Estimated by a model fitted to DFT

film of TaO₂(100) on Ti₅Al₂C₃(0001) / ML-r2SCAN+rVV10 / work of separation: 3.23 J/m²
film of LaCu₂(101̄1) on K₂Te(110) / ML-r2SCAN+rVV10 (remark: this method failed a lab check: work of separation) / work of separation: 0.67 J/m²